Within ML-r2SCAN on a learned potential's paths, aluminum hopping between interstitial positions in PtAlPb [P4/nmm, #129] (path: the easiest) is found to have a migration barrier of 0.69 eV.

amorphous Zn70Cu21Ge9 oxide was studied in ML-r2SCAN with HSE06's shift (remark: a learned potential made the glass; this method failed a lab check), where its estimated Tauc gap equals 2.51 eV.